To the reader: each result here is what a machine-learned model estimates the named functional would give, not a calculation or measurement. Some random noise has been added.

Estimated work of separation for V(110) in contact with La₂SiO₅(1̄01) (X1 oxyorthosilicate structure) across an interface containing 1.4e15 fluorine atoms per square centimetre (remark: not checked against measurements) (ML-estimated r²SCAN): 0.2 J/m2.
Entry for chromium at an interstitial site placed at the Zr₅Si₃-on-Ge(110) interface (remark: an idealized interface): ML-estimated r²SCAN segregation energy (energy change on moving the dopant from inside the semiconductor to its most stable interface site) = -2.76 eV.
Checked the ML-estimated r²SCAN dopant segregation energy (positive if the dopant prefers the semiconductor interior to every interface site) for the a-Ho₂Si₂O₇/Si(001) interface with an interstitial boron atom (remark: an idealized interface; a learned potential made the glass) and got about -4.9 eV.
Property: E_bind (neutral pair from neutral constituents, positive = bound); system: Ga on Ge's site next to interstitial Fe in zinc-blende SiGe (F-43m, an ordered alloy); ML-estimated HSE value: about 1.02 eV.
As for Ru(0001) on MgGa₂O₄(001) (spinel structure) with 1.3e15 fluorine atoms per square centimetre trapped beneath the film (remark: this method failed a lab check: a work of adhesion's change between two substrates), the relaxed film-substrate work of separation with ML-estimated r2SCAN+rVV10 comes out at 0.6 J/m2.
We consider a complex of cobalt in an interstitial position and a substitutional zinc impurity (Coᵢ–Zn_Ge) in diamond-cubic Ge, for which the ML-estimated HSE binding energy for neutral pair from neutral constituents (energy released on pairing) is 1.5 eV.
Question: For the Ag(111)/SiO₂(101) (α-cristobalite structure) interface with hydrogen impurities at 4.9e14 cm⁻² (remark: not checked against measurements), what is the relaxed film-substrate work of separation in ML-estimated r²SCAN? Answer: 0.1 J/m2.
For reference, the ML-estimated HSE Eb (neutral defects, isolated defects minus complex) for F on O's site next to interstitial Li in monoclinic HfO2 (P21/c) is 0.5 eV.
